Estimated by a model fitted to DFT

{"formula": "P42/mnm MoO2(101) on a C2/m TaTe2(20-1) substrate", "xc": "ML-predicted r2SCAN+rVV10", "interface separation energy [J/m2]": 0.7}
{"formula": "Pm-3m ErMg(111) on a Fd-3m LaMg2(100) substrate", "xc": "ML-predicted r2SCAN+rVV10", "interface separation energy [J/m2]": 1.98}
{"formula": "Pm-3m Fe4N(110) on Fd-3m LiZn(110)", "xc": "ML-predicted r2SCAN+rVV10", "interface separation energy [J/m2]": 2.34}
{"formula": "P3121 Te(10-10) on a C2/m BaBiO3(010) substrate", "xc": "ML-predicted r2SCAN+rVV10", "interface separation energy [J/m2]": 0.7}
{"formula": "C2/m Hf2Te(001) on a R-3m KErS2(10-11) substrate", "xc": "ML-predicted r2SCAN+rVV10", "remark": "this method failed a lab check: work of separation", "interface separation energy [J/m2]": 0.79}
{"formula": "P63/mmc VP(10-10) on a Fm-3m Pb(100) substrate", "xc": "ML-predicted r2SCAN+rVV10", "interface separation energy [J/m2]": 1.08}
{"formula": "Cmce FeSi2(110) on a P-3m1 Tm2O2S(0001) substrate", "xc": "ML-predicted r2SCAN+rVV10", "interface separation energy [J/m2]": 1.82}
{"formula": "P63/mmc Mg(0001) on P63/mmc AuSn(0001)", "xc": "ML-predicted r2SCAN+rVV10", "interface separation energy [J/m2]": 2.17}
{"formula": "Fm-3m HoS(100) on a P63/mmc Mo2GaC(0001) substrate", "xc": "ML-predicted r2SCAN+rVV10", "interface separation energy [J/m2]": 2.49}
{"formula": "Pm-3m TbMg(100) on R-3m RbLaO2(10-14)", "xc": "ML-predicted r2SCAN+rVV10", "remark": "this method failed a lab check: work of separation", "interface separation energy [J/m2]": 1.51}
{"formula": "Pm-3m Ti3AlC(111) on a P63/mcm Nb5N6(0001) substrate", "xc": "ML-predicted r2SCAN+rVV10", "interface separation energy [J/m2]": 2.43}
{"formula": "P4/mmm SrNb4O6(001) on a P-3m1 Ta2C(01-11) substrate", "xc": "ML-predicted r2SCAN+rVV10", "interface separation energy [J/m2]": 1.99}
{"formula": "Pm-3m ScPt3(110) on F-43m GaP(110)", "xc": "ML-predicted r2SCAN+rVV10", "remark": "this method failed a lab check: work of separation", "interface separation energy [J/m2]": 2.98}
{"formula": "C2/m CuAl(001) on a R-3m CuAlO2(01-12) substrate", "xc": "ML-predicted r2SCAN+rVV10", "remark": "this method failed a lab check: work of separation", "interface separation energy [J/m2]": 1.36}
{"formula": "Fm-3m Pt(110) on a R-3m KLaO2(10-14) substrate", "xc": "ML-predicted r2SCAN+rVV10", "remark": "this method failed a lab check: work of separation", "interface separation energy [J/m2]": 1.52}
{"formula": "Pm-3m TmIn3(111) on a Fm-3m Rh(111) substrate", "xc": "ML-predicted r2SCAN+rVV10", "interface separation energy [J/m2]": 3.53}
{"formula": "R-3c Al2O3(0001) on a Fddd RuAl2(001) substrate", "xc": "ML-predicted r2SCAN+rVV10", "interface separation energy [J/m2]": 1.65}
{"formula": "Cmcm ZrGe2(010) on a P4/nmm Ba2OTe(001) substrate", "xc": "ML-predicted r2SCAN+rVV10", "remark": "this method failed a lab check: work of separation", "interface separation energy [J/m2]": 0.59}
{"formula": "Pnma TiSi(210) on an I4/mmm In(110) substrate", "xc": "ML-predicted r2SCAN+rVV10", "interface separation energy [J/m2]": 1.48}
{"formula": "P4/mmm NbIr(100) on a P-3m1 CaMg2N2(0001) substrate", "xc": "ML-predicted r2SCAN+rVV10", "remark": "this method failed a lab check: work of separation", "interface separation energy [J/m2]": 2.12}
{"formula": "litharge-structured PbO(001) covered by Ag(111)", "xc": "ML-predicted r2SCAN+rVV10", "remark": "this method failed a lab check: a work of adhesion's change between two substrates", "work of interfacial separation per unit area [J/m2]": 0.63}
{"formula": "Fm-3m Fe3Si(100) on a Fd-3m Si(110) substrate", "xc": "ML-predicted r2SCAN+rVV10", "remark": "this method failed a lab check: work of separation", "interface separation energy [J/m2]": 3.84}
{"formula": "P6422 TaSi2(10-10) on a Cmcm YSi(111) substrate", "xc": "ML-predicted r2SCAN+rVV10", "interface separation energy [J/m2]": 2.77}
{"formula": "F-43m GaAs(110) on P43212 Cu2S(101)", "xc": "ML-predicted r2SCAN+rVV10", "interface separation energy [J/m2]": 0.69}